Estimates, from a fitted model

# ML-estimated fundamental band gap [eV]; ML-estimated formation enthalpy [eV/atom]
Ba₂S₃Se: 2.31 -1.7
S(BrO)2: 3.89 -0.73
KLu(TeO₃)₂: 3.82 -2.0
EuZr0.9Ti0.1S3: 1.02 -2.1
CuP₀.₉As₀.₁N₂: 3.43 -0.29
YV₄AgO₁₂: 2.03 -2.4
BiAs₀.₂₅P₀.₇₅O₄: 3.72 -1.9
TlSn₀.₄Pb₀.₆I₃: 1.89 -0.60